Rough figures, taken from calculations and perturbed at random

{"formula": "SrTiO3", "sg": "I4/mcm", "case": "+1 state of interstitial Au, tetragonal", "xc": "approximate r2SCAN", "migration barrier (in all three dimensions) [eV]": 1.95}
{"formula": "AlAs", "case": "Te_As–V_As complex in the 0 charge state, zinc-blende", "xc": "approximate r2SCAN", "rate-limiting migration barrier (in all three dimensions) [eV]": 2.68}
{"formula": "diamond", "case": "B substituting C and migrating via a C vacancy in charge state -1, unpaired electrons: 2", "xc": "approximate HSE06", "diffusion barrier (in all three dimensions) [eV]": 4.18}
{"formula": "SiC", "sg": "P63mc", "case": "Ga_Si with a neighbouring V_Si with charge -2, 4H, unpaired electrons: 3", "xc": "approximate r2SCAN", "remark": "The lowest form has the vacancy as far from the guest as the definition allows, so they may repel, and be kept together only by the definition; At the lowest form or the saddle a carrier is only weakly bound, and spreads over much of the supercell; If the spin changes on the way, to 1 unpaired electrons, the barrier in r2SCAN could be as low as 3.64 eV; If the spin changes on the way, to 1 unpaired electrons, the barrier in HSE06 could be as low as 3.52 eV", "migration barrier (within the (0 0 1) plane) [eV]": 3.8}
{"formula": "zinc-blende CdTe", "case": "Hf_i [+4]", "xc": "approximate r2SCAN", "migration barrier (in all three dimensions) [eV]": 1.88}
{"formula": "wurtzite GaN", "case": "P atom at an interstitial site with charge +3", "xc": "approximate HSE06", "diffusion barrier (within the (0 0 1) plane) [eV]": 1.59}
{"formula": "TiO2", "case": "-5 state of La_Ti with a neighbouring V_Ti, anatase", "xc": "approximate HSE06", "kinetic barrier to long-range diffusion (along [1 0 0]) [eV]": 2.29}
{"formula": "cuprite Cu2O", "case": "Al_int [+1]", "xc": "approximate r2SCAN", "remark": "The r2SCAN search in the smaller supercell gave a path whose top lies 0.6 eV above this path's highest saddle in that same cell; r2SCAN's barrier changed by +0.35 eV from the smaller supercell to the larger, so it may not be converged in the cell's size; In r2SCAN a form with the displaced host atom further from the guest, or the host further rearranged, lies up to 0.2 eV below the lowest compact form", "kinetic barrier to long-range diffusion (in all three dimensions) [eV]": 0.86}